Calculated results with some random noise added

Q: What does approximate r2SCAN give for the -5 state of In substituting Ti and migrating via a Ti vacancy in TiO2 (rutile) (remark: The guest and the vacancy have formal charges of one sign, so they may repel, and be kept together only by the definition)?
A: The migration barrier (in all three dimensions) is 1.79 eV.

Q: What does approximate r2SCAN give for the Ca interstitial carrying total charge +2 in bulk 2H-WS2 (remark: r2SCAN's barrier changed by -0.29 eV from the smaller supercell to the larger, so it may not be converged in the cell's size)?
A: The migration energy (within the (0 0 1) plane) is 1.61 eV.

Task: estimate the approximate r2SCAN result for Br(i), q = -1 in monoclinic HfO2 (remark: The r2SCAN search in 240 sites also met a path whose top is at only about 1.2 eV).
Answer: energy barrier for diffusion (excluding formation) (within the (1 0 0) plane) 1.53 eV

Task: estimate the approximate r2SCAN result for the Fe_La-V_La pair, q = -3 in La2O3 (hexagonal, unpaired electrons: 5).
Answer: migration barrier (within the (0 0 1) plane) 0.94 eV

Task: estimate the approximate r2SCAN result for Ga substituting Ti and migrating via a Ti vacancy in Ti (hcp).
Answer: rate-limiting migration barrier (within the (0 0 1) plane) 0.65 eV

Task: estimate the approximate r2SCAN result for K(i), q = +1 in SnO (P4/nmm) (tetragonal).
Answer: diffusion barrier (within the (0 0 1) plane) 0.65 eV

Task: estimate the approximate r2SCAN result for migration of interstitial titanium in Si (Fd-3m) (diamond-cubic, charge +1, unpaired electrons: 3).
Answer: rate-limiting migration barrier (in all three dimensions) 2.04 eV

Task: estimate the approximate HSE06 result for S on interstitial sites in charge state +2 in HfSiO4 (I41/amd) (zircon-type).
Answer: hopping barrier for long-range diffusion (along [0 0 1]) 1.58 eV

Task: estimate the approximate r2SCAN result for the +4 state of Zr in interstitial configuration in Al2O3 (corundum) (remark: 2 of the search's elastic bands or relaxations gave no result, which could hide a lower path).
Answer: rate-limiting migration barrier (in all three dimensions) 4.6 eV

Task: estimate the approximate r2SCAN result for the interstitial Ni atom with charge +2 in β-Ga2O3 (unpaired electrons: 2).
Answer: migration barrier (along [0 1 0]) 0.42 eV

Q: What does approximate r2SCAN give for vacancy-mediated Fe diffusion in Sc2O3 (Ia-3) (bixbyite, on Sc's site, paired with a vacancy of Sc, charge -3, unpaired electrons: 5)?
A: The migration enthalpy (in all three dimensions) is 2.13 eV.

Task: estimate the approximate r2SCAN result for migration of interstitial palladium in GaN (P63mc) (wurtzite, charge +2, unpaired electrons: 2) (remark: If the spin changes on the way, to 0 unpaired electrons, the barrier in r2SCAN could be as low as 0.41 eV; If the spin changes on the way, to 0 unpaired electrons, the barrier in HSE06 could be as low as 0.44 eV).
Answer: hopping barrier for long-range diffusion (within the (0 0 1) plane) 0.96 eV

Q: What does approximate r2SCAN give for the Co_Rh–V_Rh complex in Rh (Fm-3m) (fcc)?
A: The migration barrier (in all three dimensions) is 0.96 eV.

Task: estimate the approximate r²SCAN result for interstitial vanadium diffusion in gallium phosphide (q = 0, unpaired electrons: 5).
Answer: three-dimensional migration energy 0.65 eV

Q: What does approximate r2SCAN give for diffusing Mo interstitials, q = +2 in GeO2 (P42/mnm) (rutile, unpaired electrons: 2)?
A: The activation energy for migration (along [0 0 1]) is 2.18 eV.

Q: What does approximate r2SCAN give for nickel migration by the vacancy mechanism in CaF2 (Fm-3m) (fluorite-type, on Ca's site, paired with a vacancy of Ca, charge -2, unpaired electrons: 2)?
A: The migration enthalpy (in all three dimensions) is 1.41 eV.

Q: What does approximate r2SCAN give for mobile interstitial Li, q = +1 in Ge (Fd-3m) (diamond-cubic)?
A: The activation energy for migration (in all three dimensions) is 0.64 eV.

Q: What does approximate r2SCAN give for migration of interstitial phosphorus in ZrSiO4 (I41/amd) (zircon-type, charge +5) (remark: r2SCAN's barrier changed by -0.30 eV from the smaller supercell to the larger, so it may not be converged in the cell's size; In r2SCAN a form with the displaced host atom further from the guest, or the host further rearranged, lies up to 0.6 eV below the lowest compact form)?
A: The migration barrier (along [0 0 1]) is 1.28 eV.

Q: What does approximate r2SCAN give for the Hf interstitial in the +4 charge state in BN (zinc-blende)?
A: The migration barrier (in all three dimensions) is 3.67 eV.

Q: What does approximate HSE06 give for the interstitial Mo atom, q = +3 in bixbyite In2O3 (unpaired electrons: 3) (remark: At the lowest form or the saddle a carrier is only weakly bound, and spreads over much of the supercell)?
A: The migration barrier (in all three dimensions) is 2.27 eV.

Task: estimate the approximate HSE06 result for the interstitial Al atom, q = +3 in SiC (F-43m) (3C).
Answer: rate-limiting migration barrier (in all three dimensions) 3.13 eV

Task: estimate the approximate r2SCAN result for Ge_Si + V_Si complex in C54 TiSi2.
Answer: migration barrier (along [3 -1 0]) 0.94 eV

Q: What does approximate r2SCAN give for Mg(Al) diffusing via V(Al), q = -4 in AlAs (zinc-blende) (remark: The guest and the vacancy have formal charges of one sign, so they may repel, and be kept together only by the definition; In r2SCAN a form with the empty site further from the guest, or the host further rearranged, lies up to 0.3 eV below the lowest compact form; The r2SCAN search in 216 sites also met a path whose top is at only about 1.5 eV)?
A: The activation energy for migration (in all three dimensions) is 1.36 eV.